Formula & Symmetry & Case & Method & Remark & Transition level above valence band (+1/0) [eV] \\
\hline
In(SeO3)(OH) & P-1 & O vacancy & ML-r2SCAN with HSE06 band edges & further charges may be stable & 2.40 \\
Ba2F8Ru & C2/m, #12 & Va_Ru defect & ML-r2SCAN with HSE06 band edges & further charges may be stable & 0.84 \\